LuSi on AlP(110) / ML-r²SCAN with HSE06 band edges (remark: this method failed a lab check) / electron barrier height: 0.56 eV
MoNi3 contact on diamond(110) / ML-r²SCAN with HSE06 band edges (remark: this method failed a lab check) / electron barrier height: 4.35 eV
Zr6FeAl2 on c-BN(001) / ML-r²SCAN with HSE06 band edges (remark: this method failed a lab check) / electron barrier height: 3.21 eV
Rh2Sn contact on SiGe(100) / ML-r²SCAN with HSE06 band edges (remark: this method failed a lab check) / electron barrier height: 0.78 eV
Ti2Pd3 contact on c-BN(110) / ML-r²SCAN with HSE06 band edges (remark: this method failed a lab check) / electron barrier height: 3.12 eV
NbNi3 contact on Ge(110) / ML-r²SCAN with HSE06 band edges (remark: this method failed a lab check) / electron barrier height: 0.51 eV
SrSi contact on ZnO(10-10) / ML-r²SCAN with HSE06 band edges (remark: this method failed a lab check) / electron barrier height: -0.37 eV
Y5Si3 on H-terminated diamond(111) / ML-r²SCAN with HSE06 band edges (remark: this method failed a lab check) / electron barrier height: 3.64 eV